Approximate values: calculated results with some random noise added.

Approximate hybrid DFT (HSE06) puts the binding energy (positive if they attract) (between neutral defects) for C incorporated on the As sublattice neighboring Be incorporated on the Al sublattice (C$_{As}$–Be$_{Al}$) in zincblende AlAs (remark: Be_Al–C_As(0) may not be converged) at 0.14 eV.
[approximate hybrid DFT (HSE06)] The binding energy (positive if they attract) (between neutral defects) for La on Zr's site next to W on Hf's site in HfZrO4 (Pc, an ordered alloy) is 3.80 eV.
The approximate hybrid DFT (HSE06) prediction for the binding energy (positive if they attract) (between neutral defects) of a vacancy of Si next to interstitial Li in α-quartz SiO2 (P3221) (remark: the host may rearrange around v_Si–Li_i(0)) is 5.5 eV.
Based on approximate hybrid DFT (HSE06), the binding energy (positive if they attract) (between neutral defects) for a native O interstitial neighboring Al incorporated on the Y sublattice (O$_{i}$–Al$_{Y}$) in cubic Y$_{2}$O$_{3}$ (Ia$\bar{3}$, No. 206) is estimated at about 1.04 eV.
Approximate hybrid DFT (HSE06) | a Sc vacancy defect neighboring Al incorporated on the Sc sublattice (Vac$_{Sc}$–Al$_{Sc}$) in cubic Sc$_{2}$O$_{3}$ (Ia$\bar{3}$, No. 206) | binding energy (positive if they attract) (between neutral defects) | 0.68 eV
For a system consisting of vanadium incorporated on the Si sublattice neighboring B incorporated on the Si sublattice in 4H-SiC, the approximate hybrid DFT (HSE06) binding energy (positive if they attract) (between neutral defects) is about 1.29 eV.
What does approximate hybrid DFT (HSE06) give for the binding energy (positive if they attract) (between neutral defects) of Ti incorporated on the Mg sublattice neighboring Na incorporated on the Mg sublattice (Ti$_{Mg}$–Na$_{Mg}$) in rocksalt MgO? 5.4 eV.
Method: approximate hybrid DFT (HSE06); property: binding energy (positive if they attract) (between neutral defects); structure: Cu at an interstitial site neighboring Zn incorporated on the Al sublattice (Cu$_{i}$–Zn$_{Al}$) in corundum (Al$_{2}$O$_{3}$) (remark: Zn_Al–Cu_i can rearrange into a lower defect); value: about 7.58 eV.
The entry for Zn incorporated on the Cu sublattice neighboring Mg incorporated on the Cu sublattice (Zn$_{Cu}$–Mg$_{Cu}$) in Cu$_{2}$O (Pn$\bar{3}$m, No. 224) (remark: the host may rearrange around Mg_Cu–Zn_Cu(0)) records the approximate hybrid DFT (HSE06) binding energy (positive if they attract) (between neutral defects) as 1.26 eV.
Result for H at an interstitial site neighboring F incorporated on the O sublattice (H$_{i}$–F$_{O}$) in rocksalt MgO, approximate hybrid DFT (HSE06) level, binding energy (positive if they attract) (between neutral defects): 3.8 eV.
Evaluating the binding energy (positive if they attract) (between neutral defects) for N incorporated on the O sublattice neighboring F incorporated on the O sublattice (N$_{O}$–F$_{O}$) in hafnon (HfSiO$_{4}$) with approximate hybrid DFT (HSE06) gives 3.54 eV.
When Si on Zr's site next to Y on Zr's site in monoclinic ZrO2 (P21/c) is treated with approximate hybrid DFT (HSE06), the binding energy (positive if they attract) (between neutral defects) is 0.86 eV.
Here the binding energy (positive if they attract) (between neutral defects) for a Ga vacancy defect neighboring an As vacancy defect (Vac$_{Ga}$–Vac$_{As}$) in CuAu-type In$_{0.5}$Ga$_{0.5}$As (an ordered alloy) (remark: v_Ga can rearrange into a lower defect) is given by approximate hybrid DFT (HSE06) as about 2.87 eV.
Property: binding energy (positive if they attract) (between neutral defects); system: Cd on Ga's site next to Sn on Ga's site in wurtzite GaN (P63mc); approximate hybrid DFT (HSE06) value: 2.71 eV.
Based on approximate hybrid DFT (HSE06), the binding energy (positive if they attract) (between neutral defects) for vanadium incorporated on the Si sublattice neighboring Ga incorporated on the Si sublattice in 4H-SiC (P6$_{3}$mc, No. 186) is estimated at about 1.3 eV.
As for F incorporated on the O sublattice neighboring C incorporated on the O sublattice (F$_{O}$–C$_{O}$) in m-HfO$_{2}$, the binding energy (positive if they attract) (between neutral defects) with approximate hybrid DFT (HSE06) comes out at about 3.00 eV.
In this work, the binding energy (positive if they attract) (between neutral defects) for F on O's site next to Si on Ge's site in rutile GeO2 (P42/mnm) at the approximate hybrid DFT (HSE06) level is -0.07 eV.
The approximate hybrid DFT (HSE06) prediction for the binding energy (positive if they attract) (between neutral defects) of Ba on Hf's site next to Ca on Hf's site in monoclinic HfO2 (P21/c) (remark: the host may rearrange around Ba_Hf–Ca_Hf(0); the host may rearrange around Ba_Hf(0); the host may rearrange around Ca_Hf(0)) is about 2.1 eV.
